Rough figures, taken from calculations and perturbed at random

Compound	Symmetry	Case	Theory	Remark	Result
diamond	-	O on the C sublattice with Mg substituting for C as its nearest neighbour	approximate HSE06	-	depth of the +1/0 level below the CBM 3.85 eV
β-Ga2O3	C2/m	nearest-neighbor pair of interstitial H and Cl on the O site	approximate HSE06	-	transition level below conduction band (+2/0) -0.22 eV
2H-MoS2	P63/mmc	first-neighbour pair formed by a single H interstitial and an empty Mo lattice site	approximate HSE06	-	transition level below conduction band (0/-1) 1.24 eV
quartz-type GeO2	-	one Y atom in place of a host Ge atom and the F-on-O substitution on neighbouring sites	approximate HSE06	-	0/-2 transition level relative to the CBM (downward) 0.26 eV
HfO2	Pca21	Sr-on-Hf substitution immediately neighbouring a single Sc atom replacing Hf	approximate HSE06	-	depth of the 0/-1 level below the CBM 5.08 eV
zinc-blende InP	-	indium vacancy beside beryllium in place of one indium atom	approximate HSE06	Be_In–v_In(0) can rearrange into a lower defect; the host may rearrange around Be_In–v_In(0); Be_In–v_In can rearrange into a lower defect	energy of the 0/-3 transition below the conduction band bottom 0.11 eV